Estimates, from a fitted model

ML-estimated energy gap [eV]:
HgCr1.9Fe0.1O4, 2.14
Rb₂CuGa₃Se₆, 1.72
Hf₀.₈₃Y₀.₁₇O₁.₉₀₉, 5.46
Zn₀.₀₂Be₂.₉₈As₂, 1.39
CdSbS₃, 1.91
K₀.₂₅Cs₀.₇₅Bi₃S₅, 1.11
Be₀.₉Cd₀.₁Cl₂, 6.70
Be₀.₉₇Zn₀.₀₃SnSb₂, 0.53
Al₆S₇, 2.45
Hf2S3O, 2.60
Rb₂AgBiCl₆ [Fm3̄m, No. 225], 2.68
Li4.86Al0.14TeO6, 4.63
Be2.95Cd0.05Sb2, 0.64
Ag2Be4B4O11, 4.39
Pr6Ti2Se7O6, 0.42
Rb₂CuC₄O₄, 2.66